ML estimates (not first-principles results).

* Ba12Sc3Zn2BiS16O6 (P-1): ML-r2SCAN meta-GGA average lattice thermal conductivity κL at 300 K without isotope scattering (Boltzmann transport equation, r2SCAN) 1.1 W m⁻¹ K⁻¹
* ScZrCu2As3 (01-15) surface (R3m): ML-r2SCAN meta-GGA specific surface energy 0.7 J m-2